Estimated by a model fitted to DFT

cubic ScS(100)/normal spinel MgIn2S4(100) interface; ML-predicted r2SCAN+rVV10 (remark: this method failed a lab check: work of separation); W_sep: 1.11 J m-2
orthorhombic Cu3Sn(100)/L12 ScRh3(111) interface; ML-predicted r2SCAN+rVV10; W_sep: 3.61 J m-2
trirutile-type Bi2MgO6(100)/cubic BaS(100) interface; ML-predicted r2SCAN+rVV10; W_sep: 1.34 J m-2
hexagonal Ti(0001)/cubic SrCl2(111) interface; ML-predicted r2SCAN+rVV10 (remark: this method failed a lab check: work of separation); W_sep: 0.63 J m-2
Pbcn W2C(101) on Fd-3m Bi2Ru2O7(111); ML-predicted r2SCAN+rVV10; W_sep: 3.63 J m-2
cubic ScPt(110)/CaF2-type NiSi2(110) interface; ML-predicted r2SCAN+rVV10; W_sep: 2.55 J m-2
face-centered cubic Au(111)/cubic Yb(100) interface; ML-predicted r2SCAN+rVV10; W_sep: 2.79 J m-2
cubic V3Si(100)/hexagonal Zn(0001) interface; ML-predicted r2SCAN+rVV10; W_sep: 2.89 J m-2
orthorhombic Sr2Si(001)/hexagonal ZnO(10-10) interface; ML-predicted r2SCAN+rVV10; W_sep: 1.59 J m-2
CaZrO3(001)–Cd(0001) interface; ML-predicted r2SCAN+rVV10 (remark: this method failed a lab check: a work of adhesion's change between two substrates); W_sep: 0.56 J m-2
tetragonal Sn(100)/tetragonal Ti5Si4(100) interface; ML-predicted r2SCAN+rVV10; W_sep: 2.31 J m-2
cubic BaSnO3(100)/cubic PtP2(100) interface; ML-predicted r2SCAN+rVV10; W_sep: 1.42 J m-2